formula  functional  remark  result
Al–Ti–Si–O glass (31.2 at.% Al, 3.9 at.% Ti, 3.5 at.% Si and 61.5 at.% O)  ML-DFT-r2SCAN  a learned potential made the glass  estimated band gap including tail states 3.19 eV
SiAsSeS glass (atomic ratio Si:As:Se:S = 7:31:13:49)  ML-r2SCAN+D3  a learned potential made the glass  estimated electronic gap not counting tail states 2.12 eV